At the ML-r2SCAN+U+rVV10 shifted to the HSE06 gap level, CrBr₂I (C2/m) shows a long-wavelength refractive-index anisotropy of 0.160.

According to ML-r2SCAN shifted to the HSE06 gap, Sr₂PaO₃N (Immm) has a long-wavelength refractive-index anisotropy of 0.184.

At the ML-r2SCAN+rVV10 shifted to the HSE06 gap level, (B₂H₅N₄)(NO₃) (P1) shows a long-wavelength refractive-index anisotropy of 0.236.

According to ML-r2SCAN shifted to the HSE06 gap, Sr2InAlO5 (Cmc21) has a long-wavelength refractive-index anisotropy of 0.034.

At the ML-r2SCAN shifted to the HSE06 gap level, RbH₂SbO₄ (P2₁) shows a long-wavelength refractive-index anisotropy of 0.033.

According to ML-r2SCAN shifted to the HSE06 gap + spin-orbit coupling, Ba₂PoBr₈ (Imm2) has a long-wavelength refractive-index anisotropy of 0.070.

According to ML-r2SCAN shifted to the HSE06 gap, Sr₅Sc₅O₁₃ (P1̄) has a long-wavelength refractive-index anisotropy of 0.202.

At the ML-r2SCAN+rVV10 shifted to the HSE06 gap level, FrK2H3 (P-3m1) shows a long-wavelength refractive-index anisotropy of 0.0059.